Estimates, from a fitted model

For each compound: ML-estimated bandgap [eV]; ML-estimated static dielectric constant ε(0)
TlCl2.88I0.12, 2.84, 9.7
Mo0.3Re0.7Te3Br5, 1.09, 11.7
Li2ZrTe1.4S1.6, 1.19, 31.4
SrLi2GeSe4, 2.54, 11.2
Na2Ga2SiSe6, 2.90, 8.9
CaSrO2, 6.12, 13.6
H6SnOI3N, 2.14, 9.2
Ag3Te3Tm, 0.56, 17.1
YGaZn2O5 (space group P63/mmc), 3.81, 11.1
NdZnO3, 3.81, 24.3
Mn2Ce2O7 (space group Fd-3m), 1.73, 21.2
S0.96Bi0.04O2, 2.97, 6.8
YSe0.5Te0.5BO2, 2.85, 9.7
Ge0.05Te0.99Pb0.95S0.01, 0.31, 397
CsAl6InGe2Se15, 2.46, 9.7
Sr2.25Ba0.75ZnN2O (space group P4/mmm), 1.67, 27.4
HfRb2CdS4, 3.16, 9.2
Ba2CoOsO6 (space group Fm-3m), 0.62, 19.1
Nd4Ge3O4, 0.74, 22.0
Na2ZnO2, 3.45, 8.4
RbLaGeS4, 3.44, 11.1
CaIn2Si2Ag2Se9, 2.03, 11.8
Be0.25Cd0.75B2C2 (space group Pmmn), 2.04, 13.2
GdCd3.9Zn0.1B3O10, 3.79, 11.9
Sr4InAgSe6, 2.21, 12.8
Ce2TcSO7, 2.07, 14.1
Ni3SeO6, 3.02, 8.8
Cu3Sb0.9As0.1S4, 0.95, 12.8
RbCs7S4, 3.19, 7.9
PdSiB6 (space group Cmce), 1.75, 11.9
La2PrCoO6, 1.71, 23.9
Mn0.06Zn0.94OP0.02, 3.35, 9.5